Values estimated by a neural network for known or invented materials (not simulated directly)

Sr2InBiN (space group P42/nmc, #137) | ML-r2SCAN+rVV10 | ħω_p 3.44 eV
AlAs/Mg0.0625Zn0.9375Se interface on a (110) GaAs substrate | ML-HSE06 with spin–orbit coupling (remark: this method failed a lab check) | conduction-band edge of Zn0.9375Mg0.0625Se above that of AlAs -0.17 eV
orthorhombic Co2Si(001)/orthorhombic PdP2O6(010) interface | ML-r2SCAN+rVV10 with HSE06 band edges (remark: this method failed a lab check) | n-type Schottky barrier 2.20 eV
W (space group Im-3m), dilute Mn solute | ML-DFT-r2SCAN | solution energy referenced to the solute's elemental chemical potential 0.63 eV
Sr3Sb4Ge4 (space group Immm, #71), (114)-oriented surface | ML-DFT-r2SCAN | γ_surf 0.34 J m⁻²
Ir2OS (space group P63/mmc, #194), (10-11)-oriented surface | ML-r2SCAN+rVV10 | E_vac − EF 5.35 eV
Ru3Bi7 (space group Im-3m, #229), (211)-oriented surface | ML-DFT-PBEsol | E_vac − EF 4.13 eV
Cs2NaScBr6 (space group P212121, #19) | ML-r2SCAN+rVV10 | effective mass of electrons 10.6 m₀
amorphous SiO2/HfO2 with a mixed-oxide dipole layer (75% In, 25% U) | ML-DFT-r2SCAN (remark: a learned potential made the glass; this method failed a lab check; the HfO2 is largely crystalline) | threshold voltage shift ΔVth -0.113 V
GaAs/Zn0.75Cd0.25S0.375Se0.625 interface on a (001) GaAs substrate | ML-HSE06 with spin–orbit coupling (remark: this method failed a lab check) | valence-band edge of GaAs above that of Zn0.75Cd0.25S0.375Se0.625 1.03 eV
VNi2 on Si(110) | ML-DFT-r2SCAN | energy per unit interface area -0.26 J m⁻²
Li2WF6 (space group I-42d, #122) | ML-HSE06, on the structure from r2SCAN+U | high-frequency dielectric constant ε∞ 2.26
NiTe2–BiOBr monolayer interface | ML-r2SCAN+rVV10 with HSE06 band edges (remark: this method failed a lab check) | n-type Schottky barrier -0.15 eV
amorphous Ge69Si23Cr8 oxide | ML-r2SCAN+rVV10 (remark: a learned potential made the glass) | Young's modulus 49.3 GPa
CoSi2(111)–BiOI monolayer interface | ML-r2SCAN+rVV10 with HSE06 band edges (remark: this method failed a lab check) | n-type Schottky barrier 0.06 eV
YCo (space group Pm-3m, #221), (210)-oriented surface | ML-RPBE | RPBE Ead(CO) -2.21 eV
bilayer Al2TeS | ML-r2SCAN+rVV10 (remark: this method failed a lab check) | reversible work of separation per unit interface area 0.227 J m⁻²
CdGaGeSb3 (space group C2221, #20) | ML-r2SCAN+rVV10 | predicted E_gap 0.03 eV
In0.5Al0.125Ga0.375As/In0.0625Al0.75Ga0.1875As0.125Sb0.875 on GaAs(001) | ML-HSE06 with spin–orbit coupling (remark: this method failed a lab check) | valence-band edge of In0.5Al0.125Ga0.375As above that of In0.0625Al0.75Ga0.1875As0.125Sb0.875 -0.66 eV
Sc4Zr3N8 (space group P-6m2, #187) | ML-DFT-r2SCAN | predicted E_gap 0.04 eV
RaGa4O7 (space group P63/m, #176), (10-11)-oriented surface, from the bulk band edges | ML-DFT-r2SCAN | valence band maximum below the vacuum level 6.63 eV
Cu2MnF9 (space group C2, #5) | ML-DFT-HSE06 | predicted E_gap 1.81 eV
KRbYHoSe4 (space group P21, #4) | ML-r2SCAN+rVV10 | hole effective mass mh* 0.76 m₀
In3MoO6 (space group Ia-3), (111) surface, from the bulk band edges | ML-DFT-r2SCAN | valence band maximum below the vacuum level 5.19 eV
TaN(110)–MoSi2N4 monolayer interface | ML-r2SCAN+rVV10 with HSE06 band edges (remark: this method failed a lab check) | n-type Schottky barrier -0.01 eV
Ba2ZnGaPO7 (space group P3m1, #156) | ML-DFT-r2SCAN | effective mass of electrons 0.43 m₀
TiZn2 in contact with GaN(000-1) | ML-r2SCAN with HSE06 band edges (remark: this method failed a lab check) | n-type Schottky barrier 0.87 eV
Ca3ScYS6 (space group R-3c, #167) | ML-r2SCAN+rVV10 | hole effective mass mh* 0.99 m₀
Zr3Te3Se4O2 (space group P-1) | ML-r2SCAN+rVV10 (remark: without LO-TO splitting) | top zone-centre optical mode 548 cm-1
Zr2CI2 (space group R3m, #160), (10-14)-oriented surface | ML-DFT-r2SCAN | E_vac − EF 3.82 eV
Cu2Mn3Se4 (space group Pna21) | ML-DFT-r2SCAN | effective mass of electrons 1.07 m₀
GdScCl3F3 (space group P63/m, #176) | ML-r2SCAN and r2SCAN+rVV10 | static dielectric constant ε0 8.2